Machine-learning estimates, not calculations

α-quartz SiO2, C-vacancy pair (C(i)–v(Si)) by estimated HSE -> binding energy of the complex for v(Si)^{0} + C(i)^{0} → (v(Si)-C(i))^{0} (> 0 is attractive) 6.48 eV
4H-SiC, complex formed by vanadium at the C position and Pd at the C position by ML-HSE -> binding energy of the complex for Pd(C)^{2+} + vanadium(C)^{+} → (Pd(C)-vanadium(C))^{3+} (> 0 is attractive) 0 eV